Machine-learning estimates, not calculations

cubic GaP(100) grown on cubic CdSe(100) by ML-r2SCAN+rVV10 => W_sep 0.93 J/m2
orthorhombic Cr3C2(001) grown on orthorhombic NiSi(001) by ML-r2SCAN+rVV10 => W_sep 3.86 J/m2
cubic La(110) grown on hexagonal Ho(10-10) by ML-r2SCAN+rVV10 => W_sep 2.02 J/m2
hexagonal Re(10-10) grown on trigonal Ti6O(10-10) by ML-r2SCAN+rVV10 => W_sep 4.96 J/m2